Estimates for ideal, clean interfaces

* Pm-3m ScPt(111) on Im-3m Ta(110): surrogate r2SCAN+rVV10 work of separation 3.6 J/m²
* Au(100) with a ZrTe3(10-1) overlayer: surrogate r2SCAN+rVV10 work of separation 1.2 J/m²
* YAg(110) with a Mo3Te4(01-12) overlayer: surrogate r2SCAN+rVV10 work of separation 1.5 J/m²
* Cr3C2(001) with a Tm(10-10) overlayer: surrogate r2SCAN+rVV10 work of separation 3.6 J/m²
* RbHoS2(10-14) with an Y3TaO7(110) overlayer: surrogate r2SCAN+rVV10 work of separation 0.8 J/m²
* Ca(100) with a Sc3InN(100) overlayer: surrogate r2SCAN+rVV10 work of separation 1.4 J/m²
* NiAl(110) on MoN-terminated δ-MoN-type MoN(11−20): surrogate r2SCAN+rVV10 (remark: this method has passed no lab check, and failed one on pairs that react) work of separation 2.8 J/m²
* Ca2SnO4(101) with a NbIr3(110) overlayer: surrogate r2SCAN+rVV10 (remark: this method failed a lab check: work of separation) work of separation 2.4 J/m²
* ZrNi3(10-10) with a Mo2N(100) overlayer: surrogate r2SCAN+rVV10 work of separation 3.9 J/m²
* Ba2Bi2O5(100) with a Ba3Nb2O8(01-12) overlayer: surrogate r2SCAN+rVV10 work of separation 0.9 J/m²
* Ti3B4(001) with a Li(111) overlayer: surrogate r2SCAN+rVV10 work of separation 1.5 J/m²
* Th(110) with a Mn5Ge3(10-10) overlayer: surrogate r2SCAN+rVV10 work of separation 2.6 J/m²
* bcc W(110) with a TiTc(100) overlayer: surrogate r2SCAN+rVV10 work of separation 5.9 J/m²
* P21/c MoO2(010) on P-6m2 GaSe(0001): surrogate r2SCAN+rVV10 (remark: this method failed a lab check: work of separation) work of separation 0.2 J/m²
* IrAs3(110) with a ZnTe(110) overlayer: surrogate r2SCAN+rVV10 work of separation 1 J/m²
* PtAl(110) with a Re(0001) overlayer: surrogate r2SCAN+rVV10 work of separation 3.6 J/m²
* NiB(111) with a Pd20Te7(01-12) overlayer: surrogate r2SCAN+rVV10 work of separation 2.5 J/m²
* CaTi2O4(010) with a ThIr5(11-21) overlayer: surrogate r2SCAN+rVV10 work of separation 2.9 J/m²
* Cu3NbS4(100) with a ZnO2H2(001) overlayer: surrogate r2SCAN+rVV10 work of separation 0.6 J/m²
* SrO(100) with a SiTe2(0001) overlayer: surrogate r2SCAN+rVV10 (remark: this method failed a lab check: work of separation) work of separation 0.4 J/m²
* Ti(0001) on Li2O(110) (antifluorite structure): surrogate r2SCAN+rVV10 (remark: this method failed a lab check: a work of adhesion's change between two substrates) work of separation 2.2 J/m²
* Pnnm In4Se3(100) on I4/mmm Rb2HgO2(101): surrogate r2SCAN+rVV10 work of separation 0.7 J/m²
* PtTe2(0001) with a Na(110) overlayer: surrogate r2SCAN+rVV10 work of separation 0.9 J/m²
* Ag3Sn(001) with a PtIn2(110) overlayer: surrogate r2SCAN+rVV10 work of separation 1.6 J/m²